Estimates, from a fitted model

# ML-estimated highest optical phonon frequency [cm-1]; ML-estimated volume per atom [Å³/atom]; ML-estimated enthalpy of formation from the elements [eV/atom]; ML-estimated Debye characteristic temperature [K]
CBrI = 941 30 0.28 120
La1 Nd1 O6 Sr2 = 637 16.3 -3.27 360
Mn1 S5 Zn4 = 340 20 -1.03 320
Ag2 Te2 Tl1 = 146 27 -0.16 110
Pd1 Pr1 Te1 = 172 25 -1.23 190
RbZnAlF6 = 655 13.5 -3.35 380
F7 Sb1 Sn1 = 655 15.5 -2.43 210
C2 In3 O16 Sb3 = 1392 12.0 -1.70 400
orthorhombic Ce1 Ni1 O3 (No. 62) = 618 11.7 -2.69 450
P3221 NiH8C2Se2N2O4 = 3542 11.4 -0.64 260
Cs2SiH6 = 1956 18.3 -0.24 180
Na3MnH5 = 1211 12.8 -0.21 420
Al2PdCl4 = 526 25 -1.37 170
As1 Cs3 S3 = 382 36 -1.16 140
Al1 In1 Se3 = 413 27 -0.89 210
Be0.4Co1.6Ge = 499 11.6 -0.28 450
Al1.6Mn0.4O3 = 826 9.8 -3.22 780
Cl6 Cs2 Ga1 H1 = 1014 30 -1.73 140
Bi3Cu2 = 167 24 0.03 140
C1 N3 P1 = 2361 13.0 0.03 440
Ba1 C2 F2 O6 Sr2 = 1523 14.2 -2.90 360
B1 Br3 O9 = 1114 14.3 -0.31 240
Co2 P2 Tb1 = 418 14.0 -1.02 440
Cs2KInF6 = 484 19.7 -3.01 240